Estimates, from a fitted model

For each compound: ML-estimated stiffness coefficient C33 [GPa]; ML-estimated Debye temperature Θ_D [K]; ML-estimated thermal conductivity [W/m·K]; ML-estimated bulk modulus K [GPa]; ML-estimated highest zone-centre phonon frequency [THz]
Li10In6Si3: 69, 292, 10.4, 40.6, 11.9
Mg0.0448Zn0.0112Hf0.056Al0.888N: 336, 807, 11.2, 193, 25.1
hexagonal YAl6Sn4Sb2 [P6/mmm, hexagonal]: 107, 255, 18.8, 60, 9.49
rhombohedral Be2Ge0.9Si0.1S4 [R-3, rhombohedral]: 133, 446, 5.8, 70, 18.8
Sr4I3F5: 30.3, 212, 1.92, 33.9, 9.16
Zr0.62Ce0.38O2: 282, 492, 5.1, 167, 20.6
Mg2Te: 75, 251, 14.0, 37.6, 7.58
GdSiPt [P-6m2]: 208, 254, 9.6, 137, 9.63